# Neural-network predictions for materials that may not exist

With ML-r²SCAN+rVV10 with HSE06 band edges, we obtain for tetragonal AgGaS2 (101) with an orthorhombic Sb2Se3 (100) overlayer a valence band lineup (Sb2Se3 measured from AgGaS2) of 0.09 eV. Calculations on cubic GaAs (111)B with a hexagonal SrIn2P2 (0001) overlayer, fit 2 with ML-r²SCAN+rVV10 with HSE06 band edges yield a valence band lineup (SrIn2P2 measured from GaAs) of 0.15 eV. Calculations on rock-salt KI (100) with a cubic SrTiO3 (100) overlayer with ML-r²SCAN+rVV10 with HSE06 band edges yield a valence band lineup (SrTiO3 measured from KI) of -1.17 eV. With ML-r²SCAN+rVV10 with HSE06 band edges, we obtain for orthorhombic K2S3 (110) with a half-Heusler YNiSb (110) overlayer a valence band lineup (YNiSb measured from K2S3) of 1.27 eV. With ML-r²SCAN+rVV10 with HSE06 band edges, we obtain for Fd-3m Ca2Ta2O7(100) on F-43m NbRuSb(110) a valence band lineup (Ca2Ta2O7 measured from NbRuSb) of -1.98 eV. Calculations on tetragonal LaOF (100) with a cubic TlBr (110) overlayer with ML-r²SCAN+rVV10 with HSE06 band edges yield a valence band lineup (TlBr measured from LaOF) of 1.38 eV. Calculations on rhombohedral YOF (01-12) with a loellingite FeAs2 (010) overlayer, fit 2 with ML-r²SCAN+rVV10 with HSE06 band edges yield a valence band lineup (FeAs2 measured from YOF) of 2.69 eV. Calculations on rhombohedral Bi2Se3 (0001) with a monoclinic Bi2In4S9 (001) overlayer with ML-r²SCAN+rVV10 with HSE06 band edges yield a valence band lineup (Bi2In4S9 measured from Bi2Se3) of -0.23 eV. Calculations on Fm-3m KH(100) on Fm-3m ZrO2(110) with ML-r²SCAN+rVV10 with HSE06 band edges yield a valence band lineup (KH measured from ZrO2) of 0.37 eV. Calculations on cubic BeS (110) with a cubic BaZrO3 (110) overlayer with ML-r²SCAN+rVV10 with HSE06 band edges yield a valence band lineup (BaZrO3 measured from BeS) of -1.70 eV. Calculations on hexagonal Ba4Ta2O9 (10-10) with a cubic Rb2S (111) overlayer with ML-r²SCAN+rVV10 with HSE06 band edges yield a valence band lineup (Rb2S measured from Ba4Ta2O9) of 1.15 eV. With ML-r²SCAN+rVV10 with HSE06 band edges, we obtain for I-42d SiO2(100) on I-42d CuAlTe2(001), fit 3 a valence band lineup (SiO2 measured from CuAlTe2) of -4.38 eV.